Estimated by a model fitted to DFT

compound, symmetry, case, method, remark, ε(+1/-1) measured down from the conduction band edge [eV]
monoclinic HfO2, P21/c, I_O-O_i pair, surrogate HSE06, shallow levels aren't counted, 3.21